| Crystal | Method | Remark | Result |
|---|---|---|---|
| Hg0.625Mg0.375Se0.125Te0.875/Cd0.8125Mg0.1875Te on Cd0.4375Mg0.5625Te(001) | ML-HSE06 + spin-orbit coupling | this method failed a lab check | electron barrier from the first layer into the second 0.71 eV |
| monolayer GeSe in contact with Ni(111) | ML-r2SCAN+rVV10 | - | unrelaxed work of separation 2.09 J/m² |